Predictions of a model fitted to DFT for known or invented materials (not first-principles results).

crystal; space group; case; functional; remark; result
SrLa2Al2Ge2Te3; Cm; (111) surface; ML-r2SCAN+rVV10; -; surface energy per unit area 0.7 J/m²
Ca3Mn3Hf; Cmcm, No. 63; (010) surface; ML-DFT-r2SCAN; -; E_vac − E_F 2.6 eV
Fm-3m Yb(110)/Cmcm La3TaO7(110) contact; -; -; ML-r2SCAN+rVV10 with HSE06 band edges; this method failed a lab check; n-type Schottky barrier height 0.7 eV
amorphous Al66Ge34 oxide; -; -; ML-r2SCAN+rVV10; a learned potential made the glass; mass per unit volume 3.8 g/cc